crystal  symmetry  system  method  remark  result
interface between Pt and SiO₂  -  -  ML-r2SCAN meta-GGA  a learned potential made the glass; this method failed a lab check  gate electrode EWF 5.15 eV
orthorhombic Y₂BSbO₇  #74  T/K = 300  ML-r2SCAN meta-GGA  -  isotopically pure κph 3.7 W m-1 K-1
trigonal Mg₃Cu₂Ni₅Hg₅F₃₀  #163  -  ML-r²SCAN+U  -  formation energy from the elements -2.31 eV/atom
rhombohedral AlF₃ (01-12)/sillenite Bi₁₂SiO₂₀ (100) interface  -  -  ML-r²SCAN+rVV10  this method failed a lab check  W_sep 0.85 J/m2
monoclinic TiLaNiSbO₆  #4  -  ML-r2SCAN meta-GGA  -  formation energy from the elements -2.53 eV/atom
BaIr2Si2  P4mm  -  ML-HSE06 hybrid DFT  -  predicted bandgap 0.00 eV
Mo (111) contact to 1L-BiOCl  -  -  ML-r²SCAN+rVV10  -  energy per unit area to separate the interface into unrelaxed slabs 0.76 J/m2
Mo3Al4Ge2  C2  -  ML-r2SCAN meta-GGA  -  B0 172 GPa
trigonal Ba₄Si₅B₂O₁₇  #149  -  ML-DD-RSH-CAM with spin-orbit coupling  -  predicted bandgap 8.73 eV
a-Si–La–Ti–O–N (28.1 at.% Si, 4.8 at.% La, 3.7 at.% Ti, 48.9 at.% O and 14.6 at.% N)  -  -  ML-r²SCAN+rVV10  a learned potential made the glass  Young's modulus (Y) 98 GPa
β-AlₓIn₁₋ₓGaO₃ (x = 0.5)/β-AlInₓGa₁₋ₓO₃ (x = 0.25) on a (010) β-AlGaO₃ substrate  -  -  an ML model of a dielectric-dependent hybrid + SOC  this method failed a lab check  conduction band discontinuity ΔEc (positive if higher in β-AlIn₀.₂₅Ga₀.₇₅O₃) 0.82 eV
tetragonal VOs₃GeB₇  #107  -  ML-r2SCAN meta-GGA  -  Drude plasma frequency calculated with r2SCAN 3.69 eV
orthorhombic Ru₂O₃  #60  -  ML-r2SCAN meta-GGA  -  static εr 23.3
two-layer ThP₂Br₂  -  -  ML-r²SCAN+rVV10  this method failed a lab check  work of separation W_sep 0.227 J/m2
InₓGa₁₋ₓSb (x = 0.125)/AlAs₁₋ₓSbₓ (x = 0.5) on a (110) InP substrate  -  -  ML-HSE06 + SOC  this method failed a lab check  conduction band discontinuity ΔEc (positive if higher in AlAs₀.₅Sb₀.₅) 0.20 eV
monoclinic Sb₂₄AlBi₇Te₄₈  #8  -  ML-r²SCAN+D4  -  predicted bandgap 0.55 eV
Ba2ZnGeN  P21/m  (100) surface  an ML model of the study of adsorption in HSE06 (starting from r²SCAN's structures)  -  Ead of O using HSE06 -0.58 eV
a-Sn–Zn–O–N (28.9 at.% Sn, 14.3 at.% Zn, 26.1 at.% O and 30.7 at.% N)  -  -  ML-r²SCAN+rVV10  a learned potential made the glass  energy of formation from the elements -0.83 eV/atom
CdIn2Te2Se2  C2  at 300 K  ML-r²SCAN+rVV10  -  isotopically pure κph 3.07 W m-1 K-1
a-NiCN (atomic ratio Ni:C:N = 85:10:5, mass density 2.463 g cm⁻³)  -  -  ML-r²SCAN+rVV10  a learned potential made the glass  energy of formation from the elements 0.32 eV/atom
monoclinic Mg₇N₂O₁₂  #15  -  ML-r2SCAN meta-GGA  -  G-modulus 67 GPa
monoclinic Na₂MnSe₂S  #12  Na_S + S_Na antisite pair, charge: 0  ML-r²SCAN+rVV10  -  ΔE for site exchange of a nearby atom pair 2.41 eV
hexagonal Al₂CuGa₃  #194  (11-24) face  ML-r2SCAN meta-GGA  -  electron work function 4.25 eV
monoclinic Y₆Sc₅Ni₃Ge₃S₁₃  #10  diffusion of interstitial sulfur, path: the easiest  ML-r²SCAN on a learned potential's paths  -  activation energy for migration 1.08 eV